Surrogate-model predictions

We ran surrogate r2SCAN+rVV10 on Fd-3m LuIr2(100) on top of Pm-3m LaMg(100) and found that its work of separation is 3.3 J/m². When Pnnm Pd2B(010) on top of I4_1md TaAs(001) is calculated with surrogate r2SCAN+rVV10, the work of separation is 3.8 J/m². When P63/mmc AuSn(10-11) on Pm-3m YZn(110) is calculated with surrogate r2SCAN+rVV10, the work of separation is 2.5 J/m². When Fm-3m Co(111) on top of P4/mmm CoPt(001) is calculated with surrogate r2SCAN+rVV10, the work of separation is 4.8 J/m². We ran surrogate r2SCAN+rVV10 on R32 Ni3Se2(10-11) on top of I4/mcm Zr2Si(001) and found that its work of separation is 3.3 J/m². We ran surrogate r2SCAN+rVV10 on the CuPd(110)/Mo-terminated Mo3Si(110) (A15 structure) interface (remark: this method has passed no lab check, and failed one on pairs that react) and found that its work of separation is 4.1 J/m². When the Zr(0001)/SrO(110) (rock salt structure) interface is calculated with surrogate r2SCAN+rVV10 (remark: this method failed a lab check: a work of adhesion's change between two substrates), the work of separation is 2.4 J/m². We ran surrogate r2SCAN+rVV10 on R-3c Ni3C(01-12) on top of Fd-3m TiW(111) [bcc (111)] and found that its work of separation is 5.6 J/m². When Fm-3m VN(100) on top of Fm-3m KCl(100) is calculated with surrogate r2SCAN+rVV10 (remark: this method failed a lab check: work of separation), the work of separation is 0.3 J/m². When Pm-3m SrHg(110) on I-4 Zr3Te(100) is calculated with surrogate r2SCAN+rVV10, the work of separation is 1.7 J/m². When Fm-3m Pd(111) on top of Pm-3m Ti3InN(110) is calculated with surrogate r2SCAN+rVV10, the work of separation is 5.1 J/m². When P3121 Se(10-10) on Amm2 BaTiO3(010) is calculated with surrogate r2SCAN+rVV10, the work of separation is 0.3 J/m². We ran surrogate r2SCAN+rVV10 on P4/mmm FePd(001) on top of Fm-3m PaN(111) and found that its work of separation is 3.9 J/m². When P4/mmm MnPt(110) on top of I4/mcm Hf2Si(211) is calculated with surrogate r2SCAN+rVV10, the work of separation is 4.1 J/m². When Sr(001) on MgF2(101) (rutile structure) is calculated with surrogate r2SCAN+rVV10 (remark: this method failed a lab check: a work of adhesion's change between two substrates), the work of separation is 0.5 J/m². We ran surrogate r2SCAN+rVV10 on Fm-3m Ag(110) on R-3 CrI3(0001) (remark: this method failed a lab check: work of separation) and found that its work of separation is 0.6 J/m².